Estimates for ideal, clean interfaces

formula	functional	ideal work of separation [J m-2]
Sm$_2$O$_2$S (01$\bar{1}$1) on top of CuSbS$_2$ (100)	ML-r2SCAN+rVV10	0.7